Calculated results with some random noise added

Formula  Symmetry  Case  Method  Remark  Result
β-Si3N4  -  complex of substitutional C on the Si sublattice and a Ge atom occupying a Si site  approximate HSE06  -  binding energy (positive if they attract) (C_Si(+1) + Ge_Si(0) → C_Si–Ge_Si(+1)) 0.23 eV
monoclinic HfO2  -  N_O-Si_Hf complex  approximate HSE06  -  binding energy, neutral complex from neutral partners 0.71 eV
Ga2O3  -  mobile interstitial Ni in charge state +1, β-phase, unpaired electrons: 1  approximate r2SCAN  -  hopping barrier for long-range diffusion (along [0 1 0]) 0.04 eV
bixbyite In2O3  Ia-3  nearest-neighbour pair of the Zn-on-In substitution and an interstitial F atom  approximate HSE06  Zn_In–F_i can rearrange into a lower defect; F_i can rearrange into a lower defect  energy released by the reaction Zn_In(-1) + F_i(0) → Zn_In–F_i(-1) 0.26 eV
monoclinic ZrO2  -  single Sc atom replacing Zr directly beside the F interstitial  approximate HSE06  Sc_Zr–F_i(0) can rearrange into a lower defect; the host may rearrange around Sc_Zr–F_i(0); Sc_Zr–F_i can rearrange into a lower defect  thermodynamic charge transition level (0/-2) from the valence band 1.55 eV
hexagonal La2O3  P-3m1  Si at a site normally held by La with the V_O defect as its nearest neighbour  approximate HSE06  -  binding energy (positive if they attract) (Si_La(+1) + v_O(0) → Si_La–v_O(+1)) 0.04 eV
α-quartz GeO2  P3121  1NN complex of Hf on the Ge sublattice with one Al atom in place of a host Ge atom  approximate HSE06  -  0/-1 charge-state transition energy above the VBM 1.6 eV
silicon  -  C at an interstitial site directly beside substitutional Sn on the Si site  approximate HSE06  -  ε(+1/0) − E_V 0.47 eV
Y3Al5O12  -  Zr in interstitial configuration with charge +2, garnet  approximate HSE06  At the highest saddle the closed shell isn't the lowest electronic state; If the spin changes on the way, to 2 unpaired electrons, the barrier in r2SCAN could be as low as 1.94 eV; If the spin changes on the way, to 2 unpaired electrons, the barrier in HSE06 could be as low as 2.12 eV  migration energy (in all three dimensions) 2.25 eV
rhombohedral LaAlO3  R-3c  nearest-neighbour pair of one Sr atom in place of a host La atom and a single N atom replacing O  approximate HSE06  the host may rearrange around N_O–Sr_La(+1); the host may rearrange around N_O(+2)  fixed-charge binding energy (q = +1) 0.73 eV
zinc-blende GaP  F-43m  Te on P's site next to a vacancy of P  approximate HSE06  Te_P–v_P can rearrange into a lower defect  location of ε(+2/0) above the valence band edge 1.22 eV
bulk hexagonal BN  -  K_int^+1  approximate r2SCAN  -  long-range migration barrier (within the (0 0 1) plane) 0.08 eV
zinc-blende GaAs  F-43m  nearest-neighbour pair of Sn occupying one Ga site and the Cu-on-Ga substitution  approximate HSE06  -  binding energy when E_F lies at mid-gap -0.02 eV
crystalline InGaZnO4, with Ga and Zn ordered in rows  -  one Al atom in place of a host Zn atom paired with Mg occupying one Zn site at nearest-neighbour distance  approximate HSE06  -  binding energy with pair and constituents neutral -0.29 eV
cuprite (Cu2O)  -  Zn at a site normally held by Cu with the Cu monovacancy as its nearest neighbour  approximate HSE06  the host may rearrange around v_Cu(0)  binding energy with pair and constituents neutral 2.95 eV
wurtzite GaN  P63mc  As_N-Zn_Ga complex  approximate HSE06  As_N–Zn_Ga can rearrange into a lower defect  binding energy of the pair in charge state -1 0.22 eV
YF3  Pnma  Hf interstitial, q = +4, orthorhombic  approximate HSE06  The lowest form's or the saddle's largest moves, in the smaller cell and then in HSE06, add up to over 0.8 Å, so HSE06's value is less sure  long-range migration barrier (along [0 1 0]) 2.03 eV
HfZrO4  Pc  Si substituting for Hf directly beside Mg on the Hf sublattice, an ordered alloy  approximate HSE06  some electrons of Mg_Hf–Si_Hf(-4) may be the host's own; Mg_Hf–Si_Hf(-4) may not be converged  transition level above valence band (-2/-4) 4.82 eV
AlN  P63mc  Mn interstitial carrying total charge +2, wurtzite, unpaired electrons: 5  approximate r2SCAN  -  migration barrier (within the (0 0 1) plane) 1.24 eV
fluorite CaF2  -  nearest-neighbour pair of O at a site normally held by F and the Ca vacancy  approximate HSE06  the host may rearrange around O_F–v_Ca(-1); O_F–v_Ca can rearrange into a lower defect; the host may rearrange around v_Ca(0)  neutral binding energy 1.2 eV
anatase TiO2  -  first-neighbour pair formed by Y at a site normally held by Ti and a single Y atom replacing Ti  approximate HSE06  the host may rearrange around Y_Ti–Y_Ti(+2); the host may rearrange around Y_Ti(+1)  pair binding energy for a Fermi level at the host's own trapped hole's level -0.12 eV
α-Al2O3  R-3c  complex of nitrogen substituting for oxygen and zirconium at an aluminum site  approximate HSE06  -  fixed-charge binding energy (q = +2) -0.53 eV
α-quartz SiO2  -  empty Si lattice site as a nearest neighbour of Ge substituting for Si  approximate HSE06  Ge_Si–v_Si(-2) can rearrange into a lower defect; Ge_Si–v_Si(-2) may not be converged; Ge_Si–v_Si(-4) has rearranged away from the named sites; Ge_Si–v_Si(-4) may not be converged; Ge_Si–v_Si can rearrange into a lower defect  thermodynamic -2/-4 level above the valence band 5.5 eV
ZrSiO4  I41/amd  vacancy on the O site paired with the Si vacancy  approximate HSE06  v_O–v_Si can rearrange into a lower defect  transition level above valence band (-2/-3) 5.67 eV
3C-SiC  F-43m  boron substituting for silicon  approximate HSE06  -  transition level above valence band (0/-1) 0.72 eV
tungstenite (WS2)  P63/mmc  substitutional Cl on the S sublattice next to Cl replacing a S atom  approximate HSE06  Cl_S–Cl_S(+2) has its parts in two layers  ε(+2/+1) referenced to the valence band edge 0.76 eV
2H-WSe2  P63/mmc  V_W-H_i complex  approximate HSE06  -  binding energy of the -2 complex 1.94 eV
ZnS  F-43m  Ga migration by the interstitial mechanism, zinc-blende, charge +1  approximate HSE06  -  migration barrier (in all three dimensions) 0.55 eV
hafnon, HfSiO4  -  1NN complex of one F atom in place of a host O atom with the V_Hf defect  approximate HSE06  the host may rearrange around F_O–v_Hf(+2); a lower state of F_O–v_Hf(+2) may be missing; the host may rearrange around v_Hf(+1)  energy gain upon F_O(+1) + v_Hf(+1) → F_O–v_Hf(+2) 1.01 eV